Estimated by a model fitted to DFT

When the cubic CuI (110)/orthorhombic FeSe2 (101) interface is calculated with ML-predicted r2SCAN+rVV10, the ideal work of separation (W_sep) is 0.32 J m-2.

When Fm-3m LaTe(100) on P4/nmm PbClF(001) is calculated with ML-predicted r2SCAN+rVV10 (remark: this method failed a lab check: work of separation), the ideal work of separation (W_sep) is 0.39 J m-2.

We ran ML-predicted r2SCAN+rVV10 on the Ruddlesden-Popper Ca3Ti2O7 (110)/tetragonal BaCu2O2 (100) interface and found that its ideal work of separation (W_sep) is 1.3 J m-2.

When K(110) on IrO2(110) (rutile structure) is calculated with ML-predicted r2SCAN+rVV10 (remark: this method has passed no lab check, and failed one on pairs that react), the separation work is 1.7 J m-2.

We ran ML-predicted r2SCAN+rVV10 on Fm-3m GeTe(100) on I-4 Cu2ZnGeTe4(001) and found that its ideal work of separation (W_sep) is 0.77 J m-2.

When the fcc Cu (100)/rhombohedral NaTmS2 (10-14) interface is calculated with ML-predicted r2SCAN+rVV10 (remark: this method failed a lab check: work of separation), the ideal work of separation (W_sep) is 1.29 J m-2.

We ran ML-predicted r2SCAN+rVV10 on the cubic ZrN (100)/cubic LaPt2 (111) interface and found that its ideal work of separation (W_sep) is 1.99 J m-2.

We ran ML-predicted r2SCAN+rVV10 on the cubic MgAg (110)/rhombohedral Y2C (0001) interface and found that its ideal work of separation (W_sep) is 2.07 J m-2.

When the tetragonal W5Si3 (100)/monoclinic Nb2Se3 (10-1) interface is calculated with ML-predicted r2SCAN+rVV10, the ideal work of separation (W_sep) is 1.34 J m-2.

When the WC-type MoP (10-11)/orthorhombic HfTe5 (010) interface is calculated with ML-predicted r2SCAN+rVV10, the ideal work of separation (W_sep) is 0.97 J m-2.

We ran ML-predicted r2SCAN+rVV10 on P-3m1 SrMg2N2(0001) on P42/mnm MgF2(100) and found that its ideal work of separation (W_sep) is 0.62 J m-2.

When a film of Rh (001) on rock salt-structured NbC (001) is calculated with ML-predicted r2SCAN+rVV10 (remark: this method has passed no lab check, and failed one on pairs that react), the separation work is 3.87 J m-2.